compound & symmetry & method & total magnetic moment per atom [Bohr magnetons per atom] \\
\hline
orthorhombic Li$_{14}$Ge$_3$Br$_6$O$_{21}$ & Cmc2$_1$ & ML-r2SCAN & 0.000 \\